- wurtzite-stannite Cu₂MgSnS₄, vacancy-mediated Cu self-diffusion, ion charge: 1, path: the easiest: ML-HSE06 on a learned potential's paths migration barrier 1.0 eV
- Ba₄AgSi [Imm2]: ML-r²SCAN intraband plasma frequency 1.4 eV
- melt-quenched amorphous Ag–Sb–S (61 at.% Ag, 14 at.% Sb and 25 at.% S): ML-r2SCAN+rVV10 (remark: a learned potential made the glass) tensile modulus 43 GPa
- melt-quenched amorphous Si-Y-Al-O-N (cation ratio Si:Y:Al = 45:39:16, N/(N+O) = 0.3): an ML model of a learned potential mass density (ρ) 3.9 g cm⁻³
- Zr3GeCN [I4/mmm]: ML-r²SCAN bulk elastic modulus 178 GPa
- Fe (110) deposited on LiF (001): ML-r2SCAN+rVV10 with HSE06 band edges ΦBn 5.7 eV
- GdB₆/AlN (10-10): ML-r2SCAN with HSE06 band edges (remark: this method failed a lab check; 4f levels left out) ΦBn 2.3 eV
- NdMnIrSi₂ [I-4m2]: ML-r²SCAN intraband plasma frequency 2.4 eV
- film of Pnma SrCO₃ (101) on P-4m2 Si₃Ge (110) [diamond structure (100)]: ML-r2SCAN+rVV10 with HSE06 band edges valence band offset of SrCO₃ with respect to Si₃Ge -4.1 eV
- W5Si3 on Si(111), with segregated F: ML-r2SCAN with HSE06 band edges (remark: this method failed a lab check) ΦBn 0.5 eV
- LiTi₄N₄ [I4/mmm]: ML-r²SCAN formation energy from the elements -1.7 eV per atom
- Ca₆SbMoIr [P2₁/c]: ML-r2SCAN+rVV10 formation energy from the elements -0.4 eV per atom
- W₃Ba/Al₂O₃ interface: ML-r²SCAN (remark: a learned potential made the glass; this method failed a lab check) Φm,eff 3.3 eV
- CoRuSi2 [P4/mmm], (001) surface: ML-RPBE H adsorption energy (RPBE) -0.1 eV
- amorphous Si91Al9 oxynitride with 85% N: ML-r2SCAN with HSE06's shift (remark: a learned potential made the glass; this method failed a lab check) estimated band gap energy by the Tauc method 4.7 eV
- melt-quenched amorphous Si-Y-Sc-O-N (cation ratio Si:Y:Sc = 76:13:11, N/(N+O) = 0.27): ML-r²SCAN (remark: a learned potential made the glass) estimated electronic gap counting tail states 3.5 eV
- YIn/BeTe (001): ML-r²SCAN interface energy -0.7 J/m²
- Y2C on GaAs(110): ML-r²SCAN interface energy -1.6 J/m²
- Pt₂SbSe₂ bilayer: ML-r2SCAN+rVV10 (remark: this method failed a lab check) work of separation W_sep 0.57 J/m²
- ZnBe₂Se₃ [C2]: ML-r²SCAN (remark: without LO-TO splitting) highest phonon wavenumber at q = 0 (without LO–TO splitting) 530 cm⁻¹
- Ag4CuCl5 [R3m]: ML-r2SCAN+rVV10 me* 0.3 m₀
- Sc₂Pt/GaSb (001): ML-r²SCAN interface energy 0.0 J/m²
- CuGa(CN)₄ [P-43m]: ML-HSE06 ε∞ 2.6
- LuNb₂(100) surface [Imma]: ML-r²SCAN surface energy per unit area 1.8 J/m²